# ML estimates

ML-r2SCAN meta-GGA run on AlAu₅Zn₄ in #123 finished: E_form = -0.24 eV atom⁻¹